Estimates for ideal, clean interfaces

Task: estimate the ML-estimated r2SCAN+rVV10 result for a Ni3Sn4(20-1)/Ti2GaN(0001) stack.
Answer: work of separation (WoS) 3.77 J/m^2

Task: estimate the ML-estimated r2SCAN+rVV10 result for a CrSb(0001)/SiO2(001) (P41212) stack (remark: this method failed a lab check: work of separation).
Answer: work of separation (WoS) 2.24 J/m^2

Q: What does ML-estimated r2SCAN+rVV10 give for an YCu5(10-10)/HoAs(100) stack?
A: The work of separation (WoS) is 1.85 J/m^2.

Q: What does ML-estimated r2SCAN+rVV10 give for a GeS(100)/AlTaO4(010) stack?
A: The work of separation (WoS) is 0.48 J/m^2.

Task: estimate the ML-estimated r2SCAN+rVV10 result for a Mg3Nb6O11(01-12)/LiI(100) stack.
Answer: work of separation (WoS) 0.8 J/m^2

Task: estimate the ML-estimated r2SCAN+rVV10 result for the NiAl(110)–BaSO4(100) interface (remark: this method failed a lab check: a work of adhesion's change between two substrates).
Answer: interfacial cleavage energy 0.49 J/m^2

Task: estimate the ML-estimated r2SCAN+rVV10 result for a hexagonal CdS(10-10)/ThO2(111) stack.
Answer: work of separation (WoS) 0.93 J/m^2

Q: What does ML-estimated r2SCAN+rVV10 give for a Co2FeAl(110)/Hf(10-11) stack?
A: The work of separation (WoS) is 4.27 J/m^2.

Task: estimate the ML-estimated r2SCAN+rVV10 result for a DyH2(111)/PtIn2(110) stack.
Answer: work of separation (WoS) 1.7 J/m^2

Q: What does ML-estimated r2SCAN+rVV10 give for a VB(111)/Mn5Ge3(10-10) stack?
A: The work of separation (WoS) is 3.34 J/m^2.

Task: estimate the ML-estimated r2SCAN+rVV10 result for an In2O3(110)/BeS(110) stack.
Answer: work of separation (WoS) 2.26 J/m^2

Q: What does ML-estimated r2SCAN+rVV10 give for a Hf3AlN(021)/HoAs(100) stack?
A: The work of separation (WoS) is 2.08 J/m^2.

Task: estimate the ML-estimated r2SCAN+rVV10 result for an AlTi4N3(0001)/Tc(10-11) stack.
Answer: work of separation (WoS) 5.81 J/m^2

Q: What does ML-estimated r2SCAN+rVV10 give for a Nb6C5(11-1)/δ-NbN(100) stack?
A: The work of separation (WoS) is 3.16 J/m^2.

Task: estimate the ML-estimated r2SCAN+rVV10 result for a NbP(101)/CuAu(110) stack.
Answer: work of separation (WoS) 3.05 J/m^2

Q: What does ML-estimated r2SCAN+rVV10 give for Pm-3m YPd3(111) on Fd-3m MgAl2O4(111) (remark: this method failed a lab check: work of separation)?
A: The work of separation (WoS) is 2.94 J/m^2.

Q: What does ML-estimated r2SCAN+rVV10 give for a TaRu(110)/RbLaO2(10-14) stack (remark: this method failed a lab check: work of separation)?
A: The work of separation (WoS) is 1.36 J/m^2.

Q: What does ML-estimated r2SCAN+rVV10 give for the Sc(0001)–CaWO4(001) interface (remark: this method failed a lab check: a work of adhesion's change between two substrates)?
A: The interfacial cleavage energy is 2.02 J/m^2.

Task: estimate the ML-estimated r2SCAN+rVV10 result for P63/mmc PtSb(10-10) on P-3m1 Rb2PtC2(10-10) (remark: this method failed a lab check: work of separation).
Answer: work of separation (WoS) 0.54 J/m^2

Task: estimate the ML-estimated r2SCAN+rVV10 result for R-3 Mo3Te4(10-11) on Fm-3m RbBr(110) (remark: this method failed a lab check: work of separation).
Answer: work of separation (WoS) 0.39 J/m^2

Task: estimate the ML-estimated r2SCAN+rVV10 result for a TiSi2(010) (Fddd)/MnPt(101) stack.
Answer: work of separation (WoS) 3.13 J/m^2

Q: What does ML-estimated r2SCAN+rVV10 give for Pbcn W2C(010) on Fm-3m Al(110)?
A: The work of separation (WoS) is 4.05 J/m^2.

Q: What does ML-estimated r2SCAN+rVV10 give for a TbMg(100)/Cs(100) stack?
A: The work of separation (WoS) is 0.6 J/m^2.

Task: estimate the ML-estimated r2SCAN+rVV10 result for a Ta2C(01-11)/LiCl(100) stack (remark: this method failed a lab check: work of separation).
Answer: work of separation (WoS) 0.42 J/m^2

Task: estimate the ML-estimated r2SCAN+rVV10 result for a Cs2Se3(010)/ZnAl2O4(100) stack.
Answer: work of separation (WoS) 0.9 J/m^2

Task: estimate the ML-estimated r2SCAN+rVV10 result for Pnma Nb2C(100) on Pm-3m TmIn3(100).
Answer: work of separation (WoS) 3.08 J/m^2

Task: estimate the ML-estimated r2SCAN+rVV10 result for the La(001)–LiGaO2(010) interface (remark: this method failed a lab check: a work of adhesion's change between two substrates).
Answer: interfacial cleavage energy 2.23 J/m^2

Q: What does ML-estimated r2SCAN+rVV10 give for P4/mcc NbTe4(100) on Ibam Ba2ZnAs2(010) (remark: this method failed a lab check: work of separation)?
A: The work of separation (WoS) is 0.68 J/m^2.

Task: estimate the ML-estimated r2SCAN+rVV10 result for a Nb(111)/tetragonal PbTiO3(100) stack (remark: this method failed a lab check: work of separation).
Answer: work of separation (WoS) 2.77 J/m^2

Q: What does ML-estimated r2SCAN+rVV10 give for Pm-3m VIr3(110) on Fd-3m Si(110) (remark: this method failed a lab check: work of separation)?
A: The work of separation (WoS) is 4.96 J/m^2.

Q: What does ML-estimated r2SCAN+rVV10 give for a Sb2Te3(0001)/AlN(11-20) stack?
A: The work of separation (WoS) is 0.48 J/m^2.

Task: estimate the ML-estimated r2SCAN+rVV10 result for an Ag2BaGeS4(110)/AlF3(0001) stack.
Answer: work of separation (WoS) 0.76 J/m^2